Approximate values from a learned model for known or invented materials (not simulated directly).

Fr2Tl3Cl5 [C2/m], (010) surface, from the bulk band edges | ML-HSE06 hybrid DFT | IP: 5.6 eV